Machine-learning estimates for materials that may not exist

ML-DFT-r2SCAN predicts that an amorphous SiO2/HfO2 gate stack with 50% Ag–50% Ti oxide dipole layer (remark: a learned potential made the glass; this method failed a lab check; the HfO2 is largely crystalline) has a Vth shift of -0.639 V.
ML-DFT-r2SCAN predicts that an amorphous SiO2/HfO2 gate stack with 75% Be–25% Th oxide dipole layer (remark: a learned potential made the glass; this method failed a lab check; the HfO2 is largely crystalline) has a Vth shift of -0.070 V.